## SrCaFe2Mo2O8 [R32]
ML-HSE06, on the structure from r²SCAN+U results
high-frequency dielectric constant: 5.47

## TiScMnO5 [Cc]
ML-HSE06 results
high-frequency dielectric constant: 4.83

## Rb8Sb8C14O45 [P3]
ML-r²SCAN results
high-frequency dielectric constant: 2.85

## InSmS3 [Pna21]
ML-r²SCAN results
high-frequency dielectric constant: 7.13